Surrogate-model predictions

Within surrogate r2SCAN+rVV10, tetragonal iridium oxide (100)/monoclinic copper germanium sulfide (010) (remark: this method failed a lab check: work of separation) is found to have a work of separation W_sep of 1.7 J/m2.

Within surrogate r2SCAN+rVV10, P6/mmm ZrB2(10-11) on P213 FeSi(110) (remark: this method failed a lab check: work of separation) is found to have a work of separation W_sep of 3.5 J/m2.

Within surrogate r2SCAN+rVV10, trigonal Ti6O(0001)/cubic cobalt monosilicide (100) is found to have a work of separation W_sep of 4.5 J/m2.

orthorhombic AuSn4(110)/cubic Ta3Al2C(110) was studied in surrogate r2SCAN+rVV10, where its work of separation W_sep equals 2.4 J/m2.